# Neural-network predictions for possibly hypothetical materials (not calculations)

ML-r2SCAN run on Mg3Sc20In9 (Amm2) finished: predicted band gap = 0.00 eV
ML-r2SCAN+rVV10 run on GeSb2Se7 (P-1) finished: predicted band gap = 1.22 eV